These calculated values have been blurred a little, so none is exact.

System: carbon replacing silicon at site 2 (surrounded by 2 Ge and 2 Si) in atomic layer 3 of sample 1 of an amorphous Ti0.62(Si,Ge)0.38 contact on Si0.5Ge0.5; functional: approximate r2SCAN (Ansatz, on VASP's structure, k points: 4); energy change on segregation from the bulk: -0.04 eV.
Entry for interstitial O at the Si/Si0.75Ge0.25(001) interface (1.66 x 10^14 cm^-2) (remark: the alloy is an ordered stand-in; a nearly equal site gives another shift): approximate r2SCAN E_rel of an interstitial in the Si0.75Ge0.25 interior vs. the main interface site = about -0.05 eV.
We report the approximate r2SCAN upper bound for the barrier height of long-range 3-D migration for Al migration by the vacancy mechanism in TiSi2 (Fddd, C54, on Ti's site, paired with a vacancy of Ti) as 3.91 eV.
[approximate r2SCAN] The lowest total energy found for defects 2.52 Å apart minus that of the nearest pair in the 0 charge state for B on C's site next to N on C's site in C (Fd-3m) is about 1.3 eV.
Result for N on O's site next to a vacancy of Al in rhombohedral LaAlO3 (R-3c), approximate PBE0 level, binding energy of the complex ((N_O–V_Al)′′′′ from N_O′ + V_Al′′′, positive means attraction): about -1.10 eV.
For a pair made of a Nb substitutional on Ti and a La substitutional on Sr in antiferrodistortive strontium titanate (remark: sensitive to the host's soft mode; the perfect host can distort, which the reference lacks), we find the approximate HSE06 binding energy of the complex (neutral defects, positive means attraction) to be 0.7 eV.
For oxygen occupying the arsenic site at the boundary between the Al0.5Ga0.5As layer and the underlying GaAs(001) (1.56 x 10^14 cm^-2), the partitioning energy (bulk Al0.5Ga0.5As minus bulk GaAs) expected from approximate HSE06 is about -1.1 eV.
When Y on Ca's site next to a vacancy of Ca in CaF2 (Fm-3m) (remark: the host may rearrange around Y_Ca–v_Ca(+1); the host may rearrange around v_Ca(0)) is treated with approximate r2SCAN, the binding energy of the complex ((Y_Ca–V_Ca)^• from Y_Ca^• + V_Ca^×, positive means attraction) is about 0.81 eV.
At the approximate r2SCAN+rVV10 with HSE06 band edges level, the Ev(WSe2) - Ev(MoTe2) for MoTe2 on WSe2 (remark: this method failed a lab check: barrier for holes) is about -0.15 eV.
Using approximate HSE06, we find that the (+1/0) thermodynamic transition level above the valence band edge for a pair made of a N vacancy and a S substitutional on N in wurtzite aluminum nitride is 4.2 eV.
System: a pair made of interstitial H and an Al substitutional on Si in α-quartz silica (No. 154); functional: approximate HSE06; metastable (0/−1) thermodynamic transition level below the conduction band edge: 0.37 eV.
As for F migration by the interstitial mechanism in C (Fd-3m, diamond-cubic, charge +1) (remark: The program warned of excitonic_instability at the lowest form or on the highest hop, so an electronic state may not be the lowest; At the highest saddle the closed shell isn't the lowest electronic state; If the spin changes on the way, to 2 unpaired electrons, the barrier in HSE06 could be as low as 4.49 eV), the Em (3D) with approximate r2SCAN comes out at 4.20 eV.
For reference, the approximate HSE06 binding energy of the complex (neutral defects, positive means attraction) for a pair made of a W substitutional on Hf and a Sc substitutional on Hf in m-hafnium oxide is about 3.42 eV.
Using approximate r2SCAN (VASP, relaxed), we find that the electron SBH shift for the Ga-doped a-Ti0.33(Si,Ge)0.67/Si0.5Ge0.5 contact (sample 3, dopant on Ge site 6 of the film, next to 3 Ti, 1 Ge and 2 Si) is 0.09 eV.
With exchange and correlation described by approximate HSE06, the binding energy of the complex (n-type limit, EF = Ec, positive means attraction) for a pair made of a F substitutional on O and a F substitutional on O in monoclinic zirconia is -0.14 eV.
